Estimates for ideal, clean interfaces

the Cmcm Gd3NbO7(100)/I-42d CuAlS2(110) interface was studied in ML-estimated r2SCAN+rVV10, where its work of interfacial separation equals 1.8 J/m2.
Within ML-estimated r2SCAN+rVV10, the R-3m Bi(0001)/P212121 BaGeO3(001) interface (remark: this method failed a lab check: work of separation) is found to have a work of interfacial separation of 0.3 J/m2.
the Fm-3m Cu(100)/I4/mmm NbPd3(101) interface was studied in ML-estimated r2SCAN+rVV10, where its work of interfacial separation equals 3.5 J/m2.
Within ML-estimated r2SCAN+rVV10, the R-3m As(0001)/Imm2 Cu2GeTe3(101) interface is found to have a work of interfacial separation of 0.5 J/m2.
Within ML-estimated r2SCAN+rVV10, the Im-3m Li(110)/Pca21 HfO2(110) interface (remark: this method failed a lab check: work of separation) is found to have a work of interfacial separation of 1.7 J/m2.
Within ML-estimated r2SCAN+rVV10, P-3m1 SiTe2(0001) on I41/amd LuPO4(100) (remark: this method failed a lab check: work of separation) is found to have a work of interfacial separation of 0.2 J/m2.
P6/mmm LaCu2(0001) on P63mc ZnS(10-10) was studied in ML-estimated r2SCAN+rVV10 (remark: this method failed a lab check: work of separation), where its work of interfacial separation equals 1.4 J/m2.
the P6/mmm TiB2(10-11)/Cmcm Pd3S(111) interface was studied in ML-estimated r2SCAN+rVV10, where its work of interfacial separation equals 3.3 J/m2.